Surrogate-model predictions

Diffusion of B-site Lu via B vacancies in zinc-blende boron nitride (space group #216) (q=-3) was studied in estimated r²SCAN, where its migration barrier equals 3.76 eV.

Diffusion of P-site Se via P vacancies in zinc-blende gallium phosphide (space group #216) (q=-2) was studied in ML-predicted HSE, where its migration barrier equals 3.07 eV.

As migration by the interstitial mechanism in HfSiO4 (space group I41/amd) (zircon-type, charge +1) was studied in ML-r²SCAN, where its migration barrier equals 0.63 eV.

Zr migration by the interstitial mechanism in ZnS (space group F-43m) (zinc-blende, charge +2) was studied in surrogate r²SCAN, where its migration barrier equals 1.26 eV.